These calculated values have been blurred a little, so none is exact.

In the case of the Ta(100)/monolayer WSSe (Se side down) contact, the energy per unit area to separate the interface into unrelaxed slabs from approximate r²SCAN+rVV10 is 1.5 J m-2.
Entry for Ga for Si in the film (site 10, with 6 Ti and 2 Si as neighbours) at a contact of amorphous Ti0.50Si0.50 on Si, sample 15: approximate r²SCAN (Ansatz, on VASP's structure) electron barrier height shift = about 0.05 eV.
Approximate r2SCAN meta-GGA | S in place of Ge or Si at the interface of Ge on Si0.25Ge0.75(001) (1.59×10¹⁴ per cm²) (remark: the alloy is an ordered stand-in) | relative energy (Ge site in the 2nd atomic layer of Si0.25Ge0.75 vs. main interface site) | about 0.0 eV
With the approximate r²SCAN+rVV10 with HSE06 band edges functional, the hole barrier from the bottom layer into the top layer for ZrSe2 on MoTe2 (remark: this method failed a lab check: barrier for holes) works out to 1.24 eV.
If you need the (0/-1) level relative to the valence band maximum for a nearest-neighbor Ag_Zn–N_O pair in wurtzite zinc monoxide, approximate r2SCAN meta-GGA gives 0.71 eV.
